Estimates for ideal, clean interfaces

compound & functional & remark & work of separation [J/m²] \\
\hline
Pnnm PtGe2(010) on Pm-3m NbIr3(100) & surrogate r²SCAN+rVV10 & - & 3.63 \\
hcp Tl(10-10)/orthorhombic AuSn4(001) & surrogate r²SCAN+rVV10 & - & 1.07 \\
orthorhombic Bi2S3(100)/defect chalcopyrite ZnIn2Se4(100) & surrogate r²SCAN+rVV10 & - & 0.2 \\
P6/mmm TiB2(10-11) on Pm-3m LiTl(110) & surrogate r²SCAN+rVV10 & - & 1.9 \\
γ′-Cu3Al(001)/aragonite-type LaBO3(101) & surrogate r²SCAN+rVV10 & this method failed a lab check: work of separation & 0.76 \\
cubic Cs2SnCl6(100)/tetragonal CdSnAs2(110) & surrogate r²SCAN+rVV10 & - & 0.19 \\
Fm-3m NaCl(100) on I4/mmm Ba3In2O6(001) & surrogate r²SCAN+rVV10 & - & 0.4 \\
cubic Ca(111)/scheelite-type HfGeO4(001) & surrogate r²SCAN+rVV10 & this method failed a lab check: work of separation & 2.66 \\
Im-3m Li(100) on Pm-3m LaSn3(100) & surrogate r²SCAN+rVV10 & - & 1.89 \\
L21 Co2FeAl(100)/tetragonal BaNb4O6(100) & surrogate r²SCAN+rVV10 & - & 4.69 \\
orthorhombic LaRh(010)/rhombohedral NaInSe2(10-14) & surrogate r²SCAN+rVV10 & this method failed a lab check: work of separation & 1.32 \\
cubic PtSn2(110)/cubic BeSe(110) & surrogate r²SCAN+rVV10 & this method failed a lab check: work of separation & 0.32 \\
tetragonal Ta2Si(211)/MoSi2-type TaNi2(001) & surrogate r²SCAN+rVV10 & - & 4.78 \\
I41/amd TiO2(101) on P-1 CaGe2O5(10-1) & surrogate r²SCAN+rVV10 & - & 1.46 \\
cubic Ba3SnO(110)/hexagonal LiO(0001) & surrogate r²SCAN+rVV10 & this method failed a lab check: work of separation & 1.15 \\
cubic LaZn(110)/tetragonal Nb21S8(110) & surrogate r²SCAN+rVV10 & - & 2.98 \\
orthorhombic YGe(001)/orthorhombic BiF3(010) & surrogate r²SCAN+rVV10 & this method failed a lab check: work of separation & 1.71 \\
cubic KMgF3(100)/brownmillerite Ba2In2O5(100) & surrogate r²SCAN+rVV10 & - & 0.93 \\
Pm-3m SrTl(110) on Im-3m Ta(110) & surrogate r²SCAN+rVV10 & - & 2.19 \\
rhombohedral PtTe(0001)/orthorhombic NiSi(001) & surrogate r²SCAN+rVV10 & - & 1.15 \\
tetragonal ZnSiAs2(100)/hexagonal GaN(11-20) & surrogate r²SCAN+rVV10 & - & 0.97 \\
α-Ti3SiC2(0001)/tetragonal Zr2Ni(110) & surrogate r²SCAN+rVV10 & - & 4.64 \\
Fm-3m Fe3Si(100) on Fd-3m Si(110) & surrogate r²SCAN+rVV10 & this method failed a lab check: work of separation & 3.84 \\
Pm-3m YbPd(110) on Pa-3 MgSe2(110) & surrogate r²SCAN+rVV10 & this method failed a lab check: work of separation & 2.72 \\